These calculated values have been blurred a little, so none is exact

approximate HSE06 gives N_O-N_O in ferroelectric orthorhombic hafnium dioxide an E_bind for Fermi level at the conduction band minimum (isolated defects minus complex) of -0.61 eV.